Values estimated by a neural network for known or invented materials (not calculations):

Task: estimate the ML-r²SCAN result for amorphous Ge66Ti14Te13Al7 oxide (remark: a learned potential made the glass).
Answer: ε_s 8.4

Task: estimate the ML-r²SCAN result for amorphous La71Hf19Si10 oxide (remark: a learned potential made the glass).
Answer: ε_s 22.8

Q: What does ML-r²SCAN give for Ta-Zr-Si-O glass (cation ratio Ta:Zr:Si = 70:23:7) (remark: a learned potential made the glass)?
A: The ε_s is 17.9.

Q: What does ML-r²SCAN give for Al-Ti-Hf-Zr-O glass (cation ratio Al:Ti:Hf:Zr = 48:27:15:10) (remark: a learned potential made the glass)?
A: The ε_s is 16.2.

Q: What does ML-r²SCAN give for amorphous Nb47H40Si13 at 2.395 g/cm³ (remark: a learned potential made the glass)?
A: The ε_s is 16.4.

Task: estimate the ML-r²SCAN result for Al-Ge-O glass (cation ratio Al:Ge = 57:43) (remark: a learned potential made the glass).
Answer: ε_s 8.5

Q: What does ML-r²SCAN give for Zr₃₀.₉Si₅.₂B₄O₂₂.₇N₃₇.₁ glass (remark: a learned potential made the glass)?
A: The ε_s is 25.4.

Task: estimate the ML-r²SCAN result for Ti-doped Al₂O₃ glass (9 cation % Ti) (remark: a learned potential made the glass).
Answer: ε_s 9.7

Q: What does ML-r²SCAN give for Ta-Ti-O glass (cation ratio Ta:Ti = 74:26) (remark: a learned potential made the glass)?
A: The ε_s is 21.3.

Task: estimate the ML-r²SCAN result for Al-La-Si-Hf-O glass (cation ratio Al:La:Si:Hf = 48:24:18:10) (remark: a learned potential made the glass).
Answer: ε_s 12.3

Task: estimate the ML-r²SCAN result for amorphous As29Sb20Se51 (remark: a learned potential made the glass).
Answer: ε_s 17.9

Task: estimate the ML-r²SCAN result for Zn-Si-Zr-O glass (cation ratio Zn:Si:Zr = 63:19:18) (remark: a learned potential made the glass).
Answer: ε_s 12.9

Task: estimate the ML-r²SCAN result for amorphous Ba64Cu36 oxynitride with 73% N (remark: a learned potential made the glass).
Answer: ε_s 17.9

Task: estimate the ML-r²SCAN result for Zr-Ba-La-Ca-O glass (cation ratio Zr:Ba:La:Ca = 57:18:13:12) (remark: a learned potential made the glass).
Answer: ε_s 19.9

Q: What does ML-r²SCAN give for W-Al-Nb-Hf-O glass (cation ratio W:Al:Nb:Hf = 28:26:25:21) (remark: a learned potential made the glass)?
A: The ε_s is 12.0.

Task: estimate the ML-r²SCAN result for Sn-Hf-Ga-O glass (cation ratio Sn:Hf:Ga = 62:24:14) (remark: a learned potential made the glass).
Answer: ε_s 15.1

Task: estimate the ML-r²SCAN result for silver-tellurium-selenium glass (14 at.% Ag, 11 at.% Te and 75 at.% Se) (remark: a learned potential made the glass).
Answer: ε_s 19.1

Task: estimate the ML-r²SCAN result for amorphous In44Zn29Sn21Si6 oxide (remark: a learned potential made the glass).
Answer: ε_s 14.6

Task: estimate the ML-r²SCAN result for amorphous Hf46Al47Nb7 oxide (remark: a learned potential made the glass).
Answer: ε_s 14.7

Q: What does ML-r²SCAN give for amorphous Y43Mg21Si21Nb15 oxide (remark: a learned potential made the glass)?
A: The ε_s is 14.9.

Task: estimate the ML-r²SCAN result for Bi-Ti-La-O glass (cation ratio Bi:Ti:La = 60:27:13) (remark: a learned potential made the glass).
Answer: ε_s 27.0

Q: What does ML-r²SCAN give for La-doped ZrO₂ glass (23 cation % La) (remark: a learned potential made the glass)?
A: The ε_s is 24.4.

Task: estimate the ML-r²SCAN result for Nb-Mg-Si-O glass (cation ratio Nb:Mg:Si = 72:17:11) (remark: a learned potential made the glass).
Answer: ε_s 18.0

Task: estimate the ML-r²SCAN result for amorphous Sn43Si33In21Ga3 oxide (remark: a learned potential made the glass).
Answer: ε_s 10.7